Estimates for ideal, clean interfaces

At the ML-r²SCAN+rVV10 level, P6/mmm ZrB2(10-11) on Fm-3m Pt(111) shows a work of separation of 4.57 J/m².

According to ML-r²SCAN+rVV10, Fddd TiSi2(111) on Cmcm BaPd(111) has a work of separation of 1.97 J/m².

At the ML-r²SCAN+rVV10 level, P21/m TiS3(10-1) on Fm-3m ThO2(110) shows a work of separation of 0.65 J/m².

At the ML-r²SCAN+rVV10 level, C2/c Ta6S(100) on Pnnm NiSb2(010) shows a work of separation of 2.51 J/m².

At the ML-r²SCAN+rVV10 level, Fm-3m Cu(100) on R-3c Ga2O3(0001) (remark: this method failed a lab check: work of separation) shows a work of separation of 1.4 J/m².

At the ML-r²SCAN+rVV10 level, Fm-3m ZrN(100) on Fm-3m DyH2(110) shows a work of separation of 1.5 J/m².

At the ML-r²SCAN+rVV10 level, Pm-3m LuMg(110) on I4/m Hf5Te4(110) shows a work of separation of 1.67 J/m².

At the ML-r²SCAN+rVV10 level, C2/c Pd5B2(100) on Cmc21 Ge2ON2(100) (remark: this method failed a lab check: work of separation) shows a work of separation of 3.03 J/m².

At the ML-r²SCAN+rVV10 level, Cmc21 Rb2Se3(110) on P-3m1 CaI2(0001) shows a work of separation of 0.16 J/m².

According to ML-r²SCAN+rVV10, WO2(111) covered by TiAl(101) (remark: this method has passed no lab check, and failed one on pairs that react) has a work of separation of 3 J/m².

According to ML-r²SCAN+rVV10, Al3Sc(111) on SrF2(111) (fluorite structure) (remark: this method failed a lab check: a work of adhesion's change between two substrates) has a work of separation of 0.43 J/m².

At the ML-r²SCAN+rVV10 level, Fddd Sc2S3(001) on I-42d CuAlS2(110) shows a work of separation of 1.31 J/m².

At the ML-r²SCAN+rVV10 level, Pm-3m FeRh(100) on P21/c SrBiO3(011) (remark: this method failed a lab check: work of separation) shows a work of separation of 3.46 J/m².

According to ML-r²SCAN+rVV10, B-terminated AlB2(0001) covered by V(110) (remark: this method has passed no lab check, and failed one on pairs that react) has a work of separation of 5.61 J/m².

According to ML-r²SCAN+rVV10, IrO2(100) covered by TiN(001) (remark: this method has passed no lab check, and failed one on pairs that react) has a work of separation of 2.75 J/m².

At the ML-r²SCAN+rVV10 level, P-3m1 Tm2O2S(0001) on R-3m Sr3V2O8(0001) shows a work of separation of 0.85 J/m².

According to ML-r²SCAN+rVV10, Pm-3m SrTl(110) on Fm-3m BaO(100) (remark: this method failed a lab check: work of separation) has a work of separation of 0.67 J/m².

At the ML-r²SCAN+rVV10 level, AgMg(110) on SiO2(0001) (quartz structure) (remark: this method failed a lab check: a work of adhesion's change between two substrates) shows a work of separation of 0.28 J/m².

According to ML-r²SCAN+rVV10, Fm-3m Mg2Si(110) on Cc Cu2GeSe3(010) has a work of separation of 1.3 J/m².

At the ML-r²SCAN+rVV10 level, Fd-3m PrMg2(100) on P4/nmm SnO(001) (remark: this method failed a lab check: work of separation) shows a work of separation of 1.05 J/m².

According to ML-r²SCAN+rVV10, P-3m1 TiSe2(0001) on Pm-3m K3OI(100) (remark: this method failed a lab check: work of separation) has a work of separation of 0.65 J/m².

According to ML-r²SCAN+rVV10, P4/nmm SrHCl(001) on P-4m2 AlInP2(001) [zincblende (100)] has a work of separation of 0.52 J/m².

According to ML-r²SCAN+rVV10, P42/mnm MgF2(100) on F-43m HfPdSn(110) has a work of separation of 0.81 J/m².

At the ML-r²SCAN+rVV10 level, P63/mmc Ti2AlN(0001) on R-3m RbYS2(0001) (remark: this method failed a lab check: work of separation) shows a work of separation of 0.27 J/m².